Estimated by a model fitted to DFT

{"formula": "ZnSe", "sg": "F-43m", "case": "Cu interstitial migration, zinc-blende, charge state +2", "xc": "ML-predicted r2SCAN", "migration barrier [eV]": 0.42}
{"formula": "SiC", "sg": "P63mc", "case": "P interstitial migration, 4H, charge state +1", "xc": "ML-estimated r2SCAN", "migration barrier [eV]": 1.58}
{"formula": "AlN", "sg": "P63mc", "case": "Re interstitial migration, wurtzite, charge state 0", "xc": "ML-r2SCAN", "migration barrier [eV]": 1.55}
{"formula": "In2O3", "sg": "Ia-3", "case": "migration of the Re(In)–V(In) pair, bixbyite, charge state -2", "xc": "ML-predicted r2SCAN", "migration barrier [eV]": 2.89}
{"formula": "ZnO", "sg": "P63mc", "case": "Nb migration by the interstitial mechanism, wurtzite, charge +2", "xc": "ML-estimated r2SCAN", "migration barrier [eV]": 0.96}
{"formula": "Y3Al5O12", "sg": "Ia-3d", "case": "migration of the Te(O)–V(O) pair, garnet, charge state -2", "xc": "ML-predicted r2SCAN", "migration barrier [eV]": 4.02}
{"formula": "C", "sg": "Fd-3m", "case": "Re migration by the interstitial mechanism, diamond-cubic, charge +1", "xc": "estimated HSE06", "migration barrier [eV]": 3.55}
{"formula": "HfSiO4", "sg": "I41/amd", "case": "Mn migration by the interstitial mechanism, zircon-type, charge +4", "xc": "ML-estimated HSE06", "migration barrier [eV]": 0.82}